Estimated by a model fitted to DFT

| formula | space group | system | theory | remark | (-/0) CTL above the VBM [eV] |
|---|---|---|---|---|---|
| 2H-WSe2 | P63/mmc | Sc on W's site next to interstitial Cu | ML-estimated HSE06 hybrid DFT | shallow levels aren't counted | 0.28 |